crystal, space group, system, method, remark, result
"R-3m Sb2Te3(0001) on C2/m Sc2Si2O7(010), fit 2", -, -, ML-r2SCAN+rVV10, this method failed a lab check, work of separation W_sep 0.39 J m-2
tetragonal Na7O2Br3, #139, -, ML-r2SCAN, -, E_f -1.59 eV/atom
ScAgCl4, P4/mmm, -, ML-HSE06, -, electronic part of the relative permittivity (εel) 3.44
Al(100)/SiO2(001) (P4_12_12) stack, -, -, ML-r2SCAN+rVV10 with HSE06 band edges, this method failed a lab check, Schottky barrier to the conduction band 2.84 eV
amorphous Sn18As15Se67 (at.%), -, -, an ML model of a learned potential, -, volumetric mass density 4.46 g/cc
Nb3Ga2/GaN(000-1) stack, -, -, ML-r2SCAN with HSE06 band edges, this method failed a lab check, Schottky barrier to the conduction band 1.06 eV
monoclinic Sr6Ta4Se9O30, #13, vacant O site, ML-HSE06, further charges may be stable, charge-state transition level (+/0) referenced to the VBM 1.17 eV
a-HfO2 with a CdTi overlayer, -, -, ML-r2SCAN, a learned potential made the glass, W_sep (unrelaxed) 2.07 J m-2
RbNaMnI4, P21/m, -, ML-r2SCAN+U, -, estimated bandgap energy 3.70 eV
orthorhombic ordered Cs0.5Li0.5NH2, #62, -, ML-HSE06, -, estimated bandgap energy 3.90 eV
"Li2S(110)/RbLaO2(10-14) junction, fit 2", -, -, ML-r2SCAN+rVV10 with HSE06 band edges, -, valence-band offset (film minus the substrate) 0.22 eV
hexagonal CeOI2, #194, -, ML-HSE06+D3, -, estimated bandgap energy 1.09 eV
orthorhombic Mg6Sn3O10, #61, -, ML-r2SCAN, -, direction-averaged phonon thermal conductivity of the isotopically pure crystal at room temperature from the Boltzmann transport equation with r2SCAN 5.0 W m⁻¹ K⁻¹
triclinic Ca[Sb(OH)4]2, #2, -, ML-HSE06, -, electronic part of the relative permittivity (εel) 2.98
monoclinic Cu2ZrTe2S(100) slab, #12, -, ML-r2SCAN, -, surface energy γ 0.23 J m-2
MgCo6Ge12O24, P1, -, ML-r2SCAN+U, -, E_f -1.52 eV/atom
amorphous Co81Fe3B16 (at.%), -, -, ML-r2SCAN, a learned potential made the glass, E_form 0.05 eV/atom
amorphous K78Na22 (at.%), -, -, ML-r2SCAN, a learned potential made the glass, E_form -0.17 eV/atom
monolayer SnS on NiSi2(111), -, -, ML-r2SCAN+rVV10, -, Wad (unrelaxed) 0.92 J m-2
a-B0.7Hf0.3ON0.43/4H-SiC gate stack, -, -, ML-r2SCAN with hybrid band edges, a learned potential made the glass; this method failed a lab check, "conduction band offset (CBO, barrier for electrons) 1.78 eV"
amorphous Y14Se50Te36, -, -, ML-r2SCAN+rVV10, a learned potential made the glass, E_form -0.35 eV/atom
cubic Ga15BN16, #229, -, ML-r2SCAN, -, low-frequency dielectric constant 50.9
hexagonal ZnTe, #186, "interstitial Zn diffusion, ion charge: 2, path: the easiest", ML-r2SCAN on a learned potential's paths, -, activation barrier for hopping 0.33 eV
Fm-3m CsF(110) on P4/nmm CaHBr(001), -, -, ML-r2SCAN+rVV10, this method failed a lab check, work of separation W_sep 0.16 J m-2
amorphous (ZnO)0.56(SnO2)0.231(In2O3)0.099(PbO)0.11, -, -, ML-r2SCAN+rVV10, a learned potential made the glass, volumetric mass density 6.50 g/cc
TcP3(100)/CuAl(001) interface, -, -, ML-r2SCAN+rVV10, this method failed a lab check, work of separation W_sep 2.40 J m-2
single-layer WSSe (S side down)/Zn(0001) interface, -, -, ML-r2SCAN+rVV10, -, Wad (unrelaxed) 0.45 J m-2
monoclinic CeHf5Ge2Pb2O18, #7, -, ML-TASK, -, estimated bandgap energy 1.65 eV
monoclinic AgTiVO5, #14, -, ML-HSE06, -, E_f -2.29 eV/atom
monolayer ZrS3 on ZrSiTe, -, -, ML-r2SCAN+rVV10 with HSE06 band edges, this method failed a lab check, Schottky barrier to the conduction band 0.29 eV
LaOS(201)/Ba3Nb2O8(01-12) junction, -, -, ML-r2SCAN+rVV10 with HSE06 band edges, -, valence-band offset (film minus the substrate) 2.98 eV
monoclinic Sb2MnIn2Cl6, #12, -, ML-r2SCAN+U+rVV10, -, hole eff. mass 0.68 m₀